Machine-learning estimates for known or invented materials (not simulated directly)

the In0.125Ga0.875As0.125Sb0.875–In0.5Al0.5As heterointerface on a (001) InP substrate was studied in ML-HSE06 + spin-orbit coupling (remark: this method failed a lab check), where its conduction-band offset (In0.5Al0.5As minus In0.125Ga0.875As0.125Sb0.875) equals -0.19 eV. Within ML-r2SCAN, the interface between crystalline Ru3Ir and a-Al2O3 (remark: a learned potential made the glass) is found to have an unrelaxed work of adhesion of 1.34 J/m². Ag2IF·H2O in P21 was studied in ML-HSE06, where its electronic dielectric constant equals 4.08. Within ML-r2SCAN with HSE06 band edges, ScGa3 on InGaAs2(110) (remark: this method failed a lab check) is found to have an electron injection barrier of -0.20 eV. The (001) surface of PbMn4EuO10 in P21 (from the bulk band edges) was studied in ML-HSE06, where its ionisation energy equals 6.18 eV. Within ML-HSE06, HfV2MoSe6 in R3 is found to have an estimated bandgap of 0.95 eV. WPt6Ag in P4/mmm was studied in ML-r2SCAN, where its shear modulus μ equals 89 GPa. Within ML-r2SCAN+rVV10, sodium tellurate(IV) (Na2TeO3) in C2/c (at a temperature of 300 K) is found to have a lattice contribution to thermal conductivity in the isotopically pure limit of 2.52 W/mK.